Machine-learning estimates, not calculations

Within ML-estimated HSE06, the (F_Si + B_Si) complex in 4H-carborundum is found to have a pair binding energy for B_Si^-1 + F_Si^0 → (B_Si-F_Si)^-1 (isolated defects minus complex) of 0.62 eV.

Within ML-predicted HSE06, the (Na_Zr + Mg_Zr) complex in monoclinic zirconium oxide (space group P2_1/c, monoclinic) is found to have a pair binding energy for Mg_Zr^0 + Na_Zr^-1 → (Mg_Zr-Na_Zr)^-1 (isolated defects minus complex) of 1.07 eV.

Within ML-estimated HSE06, the (V_O + Mo_In) complex in c-indium sesquioxide is found to have a pair binding energy for EF at the CBM (isolated defects minus complex) of 0.37 eV.

Within estimated HSE06, the (Mn_i + Zn_Si) complex in diamond cubic elemental silicon is found to have a pair binding energy for Zn_Si^-1 + Mn_i^+2 → (Zn_Si-Mn_i)^+1 (isolated defects minus complex) of 2.03 eV.

The (O_i + Cl_i) complex in diamond-cubic germanium was studied in estimated HSE06, where its pair binding energy for neutral pair from neutral constituents (isolated defects minus complex) equals 0.51 eV.

Within ML-HSE06, the (Y_Al + P_N) complex in w-aluminium nitride is found to have a pair binding energy for P_N^+3 + Y_Al^+1 → (P_N-Y_Al)^+4 (isolated defects minus complex) of 1.19 eV.

Within surrogate HSE06, the (V_Hf + Na_Hf) complex in monoclinic hafnium dioxide (space group P2_1/c, monoclinic) is found to have a pair binding energy for Na_Hf^0 + V_Hf^0 → (Na_Hf-V_Hf)^0 (isolated defects minus complex) of 1.56 eV.

Within ML-estimated HSE06, the (P_Si + Ga_Si) complex in β-trisilicon tetranitride is found to have a pair binding energy for EF at midgap (isolated defects minus complex) of 0.75 eV.

Within estimated HSE06, Sb on Ga's site next to a vacancy of As in zinc-blende GaAs (space group F-43m) is found to have a pair binding energy for Sb_Ga^+2 + V_As^-1 → (Sb_Ga-V_As)^+1 (isolated defects minus complex) of 1.49 eV.

The (Ni_i + Nb_Mo) complex in molybdenite (molybdenum(IV) sulfide) (space group P6_3/mmc, hexagonal) was studied in ML-predicted HSE06, where its pair binding energy for Nb_Mo^-1 + Ni_i^0 → (Nb_Mo-Ni_i)^-1 (isolated defects minus complex) equals 0.1 eV.

Within surrogate HSE06, the (Mg_Al + In_Al) complex in corundum (aluminium oxide) is found to have a pair binding energy for In_Al^+1 + Mg_Al^+1 → (In_Al-Mg_Al)^+2 (isolated defects minus complex) of 0.02 eV.

Within ML-HSE06, the (La_Ga + Cl_O) complex in beta-gallia (space group C2/m, monoclinic) is found to have a pair binding energy for Cl_O^+1 + La_Ga^+1 → (Cl_O-La_Ga)^+2 (isolated defects minus complex) of -0.2 eV.

Within estimated HSE06, Re on Sc's site next to Si on Sc's site in cubic Sc2O3 (space group Ia-3) is found to have a pair binding energy for Re_Sc^-2 + Si_Sc^-1 → (Re_Sc-Si_Sc)^-3 (isolated defects minus complex) of 0.36 eV.

The (Sc_Zn + Na_Zn) complex in wurtzite zinc(II) oxide was studied in ML-predicted HSE06, where its pair binding energy for EF at midgap (isolated defects minus complex) equals 0.55 eV.

Within surrogate HSE06, the (Si_N + Ge_Si) complex in orthorhombic disilicon dinitride oxide (Si2N2O) (space group Cmc2_1, orthorhombic) is found to have a pair binding energy for EF at midgap (isolated defects minus complex) of 0.87 eV.

Within ML-HSE06, the (Mn_i + Ga_P) complex in zincblende indium(III) phosphide is found to have a pair binding energy for Ga_P^+1 + Mn_i^+2 → (Ga_P-Mn_i)^+3 (isolated defects minus complex) of 0.32 eV.

Within ML-estimated HSE06, the (P_Ti + B_Ti) complex in tetragonal strontium titanium oxide is found to have a pair binding energy for B_Ti^-1 + P_Ti^+1 → (B_Ti-P_Ti)^0 (isolated defects minus complex) of 0.21 eV.

The (Ni_i + V_B) complex in h-boron nitride (space group P6_3/mmc, hexagonal) was studied in estimated HSE06, where its pair binding energy for V_B^-2 + Ni_i^0 → (V_B-Ni_i)^-2 (isolated defects minus complex) equals 4.16 eV.

The (C_i + O_Sn) complex in rutile stannic oxide was studied in surrogate HSE06, where its pair binding energy for O_Sn^-1 + C_i^+2 → (O_Sn-C_i)^+1 (isolated defects minus complex) equals 5.24 eV.

Within ML-HSE06, vanadium at an interstitial site complexed with an O-site vacancy in cuprite dicopper oxide is found to have a pair binding energy for V_O^0 + vanadium_i^+1 → (V_O-vanadium_i)^+1 (isolated defects minus complex) of 0.53 eV.

Within ML-estimated HSE06, Zr on Ga's site next to interstitial H in wurtzite GaN (space group P63mc) is found to have a pair binding energy for Zr_Ga^+1 + H_i^+1 → (Zr_Ga-H_i)^+2 (isolated defects minus complex) of -0.24 eV.

The (Zr_Si + K_Si) complex in low quartz (silicon dioxide) was studied in ML-predicted HSE06, where its pair binding energy for EF at midgap (isolated defects minus complex) equals 0.4 eV.